| Formula | Space group | System | Method | Work function [eV] |
|---|---|---|---|---|
| (01-12) As2 Co2 Zr1 surface | P-3m1 | - | ML-DFT (r2SCAN) | 4.29 |
| (100) Al1 La2 Zn2 surface | Immm | - | ML-DFT (r2SCAN) | 2.98 |
| (120) Ge1 Hf3 surface | P42/n | - | ML-DFT (r2SCAN) | 3.72 |
| (0001) B2 Pt7 Sr3 surface | R-3m | - | ML-DFT (r2SCAN) | 2.51 |
| (100) C1 Mo1 V1 surface | Pca21 | - | ML-DFT (r2SCAN) | 4.27 |
| Sc4RuPt3 | P4/mmm | (001) surface | ML-DFT (r2SCAN) | 4.32 |
| (02-21) N4 Tb1 Ti1 V1 surface | R3m | - | ML-DFT (r2SCAN) | 4.09 |
| CrN | Fm-3m | (100) surface | ML-DFT (r2SCAN) | 3.64 |
| (001) Hf4 Ir3 Mn1 surface | P-4 | - | ML-DFT (r2SCAN) | 3.95 |
| (112) C1 Fe1 Th1 surface | P42/mmc | - | ML-DFT (r2SCAN) | 2.98 |
| NbMnB4 | P6/mmm | (11-20) surface | ML-r2SCAN+rVV10 | 4.72 |
| (010) Cu17 S8 surface | P2 | - | ML-DFT (r2SCAN) | 5.18 |
| (110) Al1 Pt1 Ru1 Zn1 surface | F-43m | - | ML-DFT (r2SCAN) | 4.87 |
| (001) P1 Sc1 surface | Pnma | - | ML-DFT (r2SCAN) | 4.21 |
| (110) Ag1 Nb1 S4 Si1 surface | P2/m | - | ML-r2SCAN+rVV10 | 5.32 |
| LaPt2Ga5 | Immm | (100) surface | ML-DFT (r2SCAN) | 4.24 |